Surrogate-model predictions

Formula & Theory & Remark & Work of separation [J/m²] \\
\hline
CrB-type NiB(111) covered by fcc Au(110) & ML-estimated r²SCAN+rVV10 & - & 2.52 \\
rhombohedral GeTe(11$\bar{2}$0) covered by hexagonal BaAg$_5$(10$\bar{1}$0) & ML-estimated r²SCAN+rVV10 & this method failed a lab check: work of separation & 1.16 \\
hexagonal Ti(0001) covered by bcc Li(100) & ML-estimated r²SCAN+rVV10 & - & 1.82 \\
cubic Sc$_3$InN(111) covered by tetragonal Zr$_2$Ni(110) & ML-estimated r²SCAN+rVV10 & - & 3.37 \\
tetragonal Ga$_2$AsP(100) [zincblende (110)] covered by rhombohedral TlBiS$_2$(01$\bar{1}$2) & ML-estimated r²SCAN+rVV10 & - & 0.63 \\
hexagonal PbI$_2$(0001) covered by cubic CoSi$_2$(111) & ML-estimated r²SCAN+rVV10 & this method failed a lab check: work of separation & 0.35 \\
trigonal SiTe$_2$(10$\bar{1}$0) covered by tetragonal TaAs(001) & ML-estimated r²SCAN+rVV10 & - & 3.18 \\
P63/mmc Pt2Si3(0001) on I41/amd YSi2(001) & ML-estimated r²SCAN+rVV10 & - & 2.5 \\
tetragonal ZnCN$_2$(110) covered by tetragonal CoSn$_2$(100) & ML-estimated r²SCAN+rVV10 & this method failed a lab check: work of separation & 0.51 \\
rhombohedral PrAlO$_3$(0001) covered by tetragonal CoSn$_2$(110) & ML-estimated r²SCAN+rVV10 & this method failed a lab check: work of separation & 0.92 \\
Fd-3m NdPt2(110) on P-421c Pd4Se(110) & ML-estimated r²SCAN+rVV10 & - & 3.51 \\
monoclinic Pd$_7$Se$_2$(10$\bar{1}$) covered by cubic LaCd(100) & ML-estimated r²SCAN+rVV10 & - & 3.82 \\
Ir(111) deposited on Ga-terminated Ti$_2$GaC(0001) & ML-estimated r²SCAN+rVV10 & this method has passed no lab check, and failed one on pairs that react & 4.38 \\
SiO$_2$(101) (I$\bar{4}$2d) covered by rhombohedral Zr$_3$O(0001) & ML-estimated r²SCAN+rVV10 & this method failed a lab check: work of separation & 3.1 \\
L21 Co$_2$FeAl(100) covered by CsCl-type NdCd(111) & ML-estimated r²SCAN+rVV10 & - & 3.25 \\
cubic KZnF$_3$(110) covered by orthorhombic Sr$_2$Ta$_2$O$_7$(010) & ML-estimated r²SCAN+rVV10 & - & 0.78 \\
tetragonal Ta$_5$Ge$_3$(101) covered by WC-type MoP(0001) & ML-estimated r²SCAN+rVV10 & - & 4.68 \\
P42/nmc Nb4O5(101) on C2/m NbSb2(001) & ML-estimated r²SCAN+rVV10 & - & 2.29 \\
Ni(001) deposited on V$_2$C(111) & ML-estimated r²SCAN+rVV10 & this method has passed no lab check, and failed one on pairs that react & 4.14 \\
Cmcm Zr3AlN(001) on Pm-3m CsBr(110) & ML-estimated r²SCAN+rVV10 & this method failed a lab check: work of separation & 0.77 \\
cubic SrTiO$_3$(100) covered by cubic YZn(100) & ML-estimated r²SCAN+rVV10 & this method failed a lab check: work of separation & 2.48 \\
hexagonal Nb$_2$GaC(0001) covered by α-Pa(110) & ML-estimated r²SCAN+rVV10 & - & 4.38 \\
P63/mmc ZrNi3(10-10) on Fd-3m YNi2(111) & ML-estimated r²SCAN+rVV10 & - & 3.86 \\
TiO$_2$(112) (I4$_1$/amd) covered by C15 ZrW$_2$(100) & ML-estimated r²SCAN+rVV10 & this method failed a lab check: work of separation & 2.94 \\
zircon-type CaCrO$_4$(100) covered by cubic HfO$_2$(111) & ML-estimated r²SCAN+rVV10 & - & 1.01 \\
L12 ScRh$_3$(111) covered by 1T-PtTe$_2$(0001) & ML-estimated r²SCAN+rVV10 & - & 2.04 \\
orthorhombic NiSi(111) covered by MoSi2-type TaNi$_2$(001) & ML-estimated r²SCAN+rVV10 & - & 4.15 \\
rocksaline MgMoN$_2$(10$\bar{1}$2) covered by rhombohedral BaTiO$_3$(11$\bar{2}$0) & ML-estimated r²SCAN+rVV10 & - & 1.1 \\
Fm-3m Pt(110) on Pm-3m AuZn(100) & ML-estimated r²SCAN+rVV10 & - & 4.37 \\
rhombohedral CdCN$_2$(01$\bar{1}$2) covered by pyrochlore Lu$_2$Sn$_2$O$_7$(110) & ML-estimated r²SCAN+rVV10 & - & 1.03 \\
tetragonal AlInP$_2$(100) [zincblende (110)] covered by cubic PrB$_6$(111) & ML-estimated r²SCAN+rVV10 & this method failed a lab check: work of separation & 0.99 \\
Pa-3 CuS2(110) on Fm-3m Co2MnSi(110) & ML-estimated r²SCAN+rVV10 & - & 2.48 \\